Predictions of a model fitted to DFT for possibly hypothetical materials (not simulated directly)

Calculations on AlCu2BSe4 (I-4, No. 82) with ML-DFT-r2SCAN yield an electronic part of the relative permittivity at the r²SCAN level of 7.9. Calculations on Au on Ag's site in Ag3Cu8AuO6 (C2/m) with ML-DD-RSH-CAM (remark: further charges may be stable) yield a (0/+) thermodynamic transition level above the valence band edge of 0.5 eV. Calculations on R-3c Ga2O3(01-12) on P-31m CaSb2O6(11-20) with ML-r2SCAN+rVV10 with HSE06 band edges yield an Ev(Ga2O3) - Ev(CaSb2O6) of 0.4 eV. Calculations on LaH2 on ZnO(0001) with ML-r2SCAN with HSE06 band edges (remark: this method failed a lab check) yield an electron Schottky barrier of -0.5 eV. Calculations on indium sulphide(001) (P-1, No. 2) (from the bulk band edges) with ML-DFT-r2SCAN yield an ionisation energy of 6.4 eV. With ML-DFT-r2SCAN, we obtain for V and Lu on each other's sites in LuV31C31H (Cm) (charge: 0) a formation energy of a pair of neighbouring anti-site defects of 0.9 eV. Calculations on the VTe2/BiOI monolayer contact with ML-r2SCAN+rVV10 yield a work of separation without relaxation of 0.2 J m-2. With ML-r2SCAN with HSE06 band edges, we obtain for the Zr5Pb3–ZnO(000-1) interface (remark: this method failed a lab check) an electron Schottky barrier of 0.0 eV. Calculations on Li2TaF6 (P42/mnm) with ML-r2SCAN+U yield a formation energy per atom of -3.3 eV atom⁻¹. Calculations on PtBaS2(130) (Cmcm, No. 63) with an ML model of the study of adsorption in HSE06+D4 (starting from r2SCAN+rVV10's structures) yield a S adsorption energy (HSE06+D4) of -0.1 eV. With ML-DFT-r2SCAN, we obtain for Ag10Pt5Rh2Nb3 (P63mc, No. 186) a room-temperature resistivity of 39 μΩ·cm. With ML-DFT-r2SCAN, we obtain for Ga4Rh3Zr2 (Cmce, No. 64) a predicted band gap Eg of 0.0 eV.